Estimated by a model fitted to DFT

{"formula": "film of Pb(001) on PtSi(011) (MnP structure)", "xc": "estimated r2SCAN+rVV10", "remark": "this method has passed no lab check, and failed one on pairs that react", "work of separation [J/m²]": 1.35}
{"formula": "orthorhombic CrSBr(001) with a monoclinic InNbO₄(010) overlayer", "xc": "estimated r2SCAN+rVV10", "work of separation [J/m²]": 0.28}
{"formula": "hexagonal VP(101̄0) with a tetragonal Pt₂Si(100) overlayer", "xc": "estimated r2SCAN+rVV10", "work of separation [J/m²]": 2.67}
{"formula": "cubic Co₂FeAl(100) with a cubic LaZn(110) overlayer", "xc": "estimated r2SCAN+rVV10", "work of separation [J/m²]": 3.45}
{"formula": "orthorhombic PdP₂O₆(010) with a cubic ThSe(100) overlayer", "xc": "estimated r2SCAN+rVV10", "remark": "this method failed a lab check: work of separation", "work of separation [J/m²]": 1.56}
{"formula": "cubic CdO(100) with a rhombohedral ScAlCO(011̄2) overlayer", "xc": "estimated r2SCAN+rVV10", "work of separation [J/m²]": 1.99}
{"formula": "cubic NiAl(110) with a cubic YP(100) overlayer", "xc": "estimated r2SCAN+rVV10", "work of separation [J/m²]": 1.52}
{"formula": "tetragonal BaAl₂Te₄(100) with a hexagonal ScTe(101̄0) overlayer", "xc": "estimated r2SCAN+rVV10", "remark": "this method failed a lab check: work of separation", "work of separation [J/m²]": 0.4}
{"formula": "I4/mmm NbGa3(001) on P43212 SiO2(101)", "xc": "estimated r2SCAN+rVV10", "remark": "this method failed a lab check: work of separation", "work of separation [J/m²]": 1.66}
{"formula": "monoclinic TiO(201̄) with a tetragonal MnPt(001) overlayer", "xc": "estimated r2SCAN+rVV10", "work of separation [J/m²]": 2.88}
{"formula": "rhombohedral RbLaO₂(101̄4) with a cubic ScPdSb(110) overlayer", "xc": "estimated r2SCAN+rVV10", "work of separation [J/m²]": 0.9}
{"formula": "hexagonal Ru(101̄1) with a cubic ScSb(100) overlayer", "xc": "estimated r2SCAN+rVV10", "work of separation [J/m²]": 2.99}